Machine-learning estimates.

Q: What does ML-DFT (r2SCAN) give for monoclinic AgSc<sub>8</sub>(NH)(NH<sub>2</sub>)<sub>3</sub>F<sub>20</sub> (No. 6)?
A: The rigidity modulus is 26 GPa.

Task: estimate the ML-DFT (r2SCAN) result for a-Co–Sc–B (74 at.% Co, 7 at.% Sc and 19 at.% B) (remark: a learned potential made the glass).
Answer: volumetric mass density 7.7 g/cc

Q: What does ML-r2SCAN+rVV10 give for triclinic ordered Na<sub>0.5</sub>Li<sub>0.5</sub>Sr<sub>2</sub>BiO<sub>4</sub> (No. 1)?
A: The predicted E<sub>g</sub> is 2.0 eV.

Task: estimate the ML-DFT (r2SCAN) result for the tetragonal ThCu<sub>2</sub>Si<sub>2</sub>(001) surface (No. 111).
Answer: electron work function 3.4 eV